Values estimated by a neural network for possibly hypothetical materials:

With ML-HSE06+SOC, we obtain for the In0.625Ga0.375As0.9375Sb0.0625/GaSb0.6875As0.3125 heterojunction (substrate: InP(001)) (remark: this method failed a lab check) a conduction band offset (GaAs0.3125Sb0.6875 relative to In0.625Ga0.375As0.9375Sb0.0625) of 0.7 eV.
With ML-HSE06+SOC, we obtain for the InP0.375As0.625/In0.125Al0.875As0.6875P0.3125 heterojunction (substrate: InP(001)) (remark: this method failed a lab check) a conduction band offset (In0.125Al0.875As0.6875P0.3125 relative to InAs0.625P0.375) of 0.6 eV.
With ML-HSE06+SOC, we obtain for the Al0.8125In0.1875N/GaN heterojunction (substrate: Al0.1875Ga0.8125N(0001)) (remark: this method failed a lab check) a conduction band offset (GaN relative to In0.1875Al0.8125N) of -0.3 eV.
With ML-HSE06+SOC, we obtain for the Ga0.125Al0.875N/Ga0.9375In0.0625N heterojunction (substrate: Al0.5Ga0.5N(0001)) (remark: this method failed a lab check) a conduction band offset (In0.0625Ga0.9375N relative to Al0.875Ga0.125N) of -1.3 eV.
With ML-HSE06+SOC, we obtain for the Ga0.4375In0.5625As/GaAs heterojunction (substrate: InP(001)) (remark: this method failed a lab check) a conduction band offset (GaAs relative to In0.5625Ga0.4375As) of 0.2 eV.
With ML-HSE06+SOC, we obtain for Al0.75Ga0.25As0.375Sb0.625/AlAs0.0625P0.9375 on InP(001) (remark: this method failed a lab check) a conduction band offset (AlAs0.0625P0.9375 relative to Al0.75Ga0.25As0.375Sb0.625) of -0.7 eV.
Calculations on the In0.4375Al0.125Ga0.4375P/AlSb0.5As0.5 heterojunction (substrate: GaAs(001)) with ML-HSE06+SOC (remark: this method failed a lab check) yield a conduction band offset (AlAs0.5Sb0.5 relative to In0.4375Al0.125Ga0.4375P) of -0.2 eV.
With ML-HSE06+SOC, we obtain for the In0.625Ga0.375As0.25P0.75/Al0.25Ga0.75As0.8125P0.1875 heterojunction (substrate: In0.5Al0.5As(001)) (remark: this method failed a lab check) a conduction band offset (Al0.25Ga0.75As0.8125P0.1875 relative to In0.625Ga0.375As0.25P0.75) of 0.2 eV.
Calculations on the Zn0.5Cd0.25Mg0.25S0.6875Se0.3125/Hg0.0625Zn0.9375S0.5625Te0.4375 heterojunction (substrate: GaAs(001)) with ML-HSE06+SOC (remark: this method failed a lab check) yield a conduction band offset (Hg0.0625Zn0.9375S0.5625Te0.4375 relative to Zn0.5Cd0.25Mg0.25S0.6875Se0.3125) of 0.2 eV.
With ML-HSE06+SOC, we obtain for Hg0.625Zn0.0625Mg0.3125S/AlAs0.125Sb0.875 on CdS(001) (remark: this method failed a lab check) a conduction band offset (AlAs0.125Sb0.875 relative to Hg0.625Zn0.0625Mg0.3125S) of 1.1 eV.
With ML-HSE06+SOC, we obtain for the MgSe/In0.5Al0.1875Ga0.3125As heterojunction (substrate: InP(110)) (remark: this method failed a lab check) a conduction band offset (In0.5Al0.1875Ga0.3125As relative to MgSe) of -0.8 eV.
Calculations on the GaAs/GaP heterojunction (substrate: GaP(110)) with ML-HSE06+SOC (remark: this method failed a lab check) yield a conduction band offset (GaP relative to GaAs) of 0.3 eV.
Calculations on the Ga0.6875Al0.3125Sb/Al0.25In0.75P heterojunction (substrate: InP(001)) with ML-HSE06+SOC (remark: this method failed a lab check) yield a conduction band offset (In0.75Al0.25P relative to Al0.3125Ga0.6875Sb) of -0.3 eV.
Calculations on the Al0.9375In0.0625As/Al0.3125In0.6875P heterojunction (substrate: InAs(001)) with ML-HSE06+SOC (remark: this method failed a lab check) yield a conduction band offset (In0.6875Al0.3125P relative to In0.0625Al0.9375As) of 0.0 eV.
With ML-HSE06+SOC, we obtain for the In0.0625Al0.9375As0.5625Sb0.4375/Al0.625Ga0.375As0.875P0.125 heterojunction (substrate: In0.75Al0.25P(001)) (remark: this method failed a lab check) a conduction band offset (Al0.625Ga0.375As0.875P0.125 relative to In0.0625Al0.9375As0.5625Sb0.4375) of -0.1 eV.
With ML-HSE06+SOC, we obtain for Hg0.125Cd0.875Te/Hg0.6875Cd0.125Mg0.1875Te on CdTe(001) (remark: this method failed a lab check) a conduction band offset (Hg0.6875Cd0.125Mg0.1875Te relative to Hg0.125Cd0.875Te) of -0.5 eV.